Learned estimates of DFT results for materials that may not exist (not simulated directly):

tetragonal CdLi2GeSe4 (I-42m), Li antisite on the Cd site (LiCd) by ML-r2SCAN+rVV10 with HSE06 band edges (remark: further charges may be stable) → (0/1-) CTL above the VBM 0.50 eV